Surrogate-model predictions

Within estimated r²SCAN+rVV10, the orthorhombic V$_{2}$B$_{3}$(010)/cubic barium fluoride (110) interface (remark: this method failed a lab check: work of separation) is found to have a work of separation of 0.91 J/m². the hexagonal pentatitanium trisilicide (10$\bar{1}$0)/cubic argon(100) interface was studied in estimated r²SCAN+rVV10 (remark: this method failed a lab check: work of separation), where its work of separation equals 0.24 J/m².